These calculated values have been blurred a little, so none is exact.

The unrelaxed work of separation obtained with approximate DFT (r2SCAN) for crystalline TaN on amorphous ZrO2 (remark: a learned potential made the glass) is about 1.12 J/m².
The value we adopt for the approximate DFT (r2SCAN) unrelaxed work of separation of a crystalline PdW/ZrO2 stack, with 2 interfacial O atoms per nm² (remark: a learned potential made the glass) is about 2.51 J/m².
What does approximate DFT (r2SCAN) give for the unrelaxed work of separation of a Ru3Pb/SiO2 stack (remark: a learned potential made the glass)? about 0.2 J/m².
The short answer is that the approximate DFT (r2SCAN) unrelaxed work of separation for a Co3Tc/SiO2 stack (remark: a learned potential made the glass) is about 0.81 J/m².
System: crystalline MoZrN2 on amorphous HfSiO4 (remark: a learned potential made the glass); functional: approximate DFT (r2SCAN); unrelaxed work of separation: about 1.06 J/m².
The unrelaxed work of separation for a NiZr/SiO2 stack (remark: a learned potential made the glass), according to approximate DFT (r2SCAN), is 2.26 J/m².
Within approximate DFT (r2SCAN), the unrelaxed work of separation for a crystalline AlV/HfSiO4 stack, with 2 interfacial O atoms per nm² (remark: a learned potential made the glass) comes to 1.77 J/m².
The approximate r2SCAN+rVV10 unrelaxed work of separation W_sep for monolayer PdSe2 in contact with 1T-TaS2 is about 0.4 J/m².
Checked the approximate r2SCAN+rVV10 unrelaxed work of separation W_sep for monolayer h-BN in contact with Sn (101) and got 0.5 J/m².
The approximate DFT (r2SCAN) number for the unrelaxed work of separation of Pt3Ta on amorphous HfO2 (remark: a learned potential made the glass) is 2.3 J/m².
Approximate r2SCAN+rVV10 puts the unrelaxed work of separation W_sep for monolayer MoSSe (Se side down) in contact with VN (100) at 0.83 J/m².
Going by approximate DFT (r2SCAN), the unrelaxed work of separation for crystalline Al3Re on amorphous HfO2 with 4.5 O/nm² between them (remark: a learned potential made the glass) should be about 3.37 J/m².
For monolayer HfS2 in contact with NbN (100), the approximate r2SCAN+rVV10 unrelaxed work of separation W_sep is 1.73 J/m².
For an AlCu/SiO2 stack (remark: a learned potential made the glass), approximate DFT (r2SCAN) gives the unrelaxed work of separation as 0.34 J/m².
For the unrelaxed work of separation for a Pt3Ir/ZrO2 stack (remark: a learned potential made the glass), the approximate DFT (r2SCAN) value is about 1.8 J/m².
The approximate DFT (r2SCAN) number for the unrelaxed work of separation of crystalline NbAlC2 on amorphous Al2O3 (remark: a learned potential made the glass) is about 2.74 J/m².
Note on monolayer h-BN in contact with Pb (100): unrelaxed work of separation W_sep with approximate r2SCAN+rVV10 is 0.29 J/m².
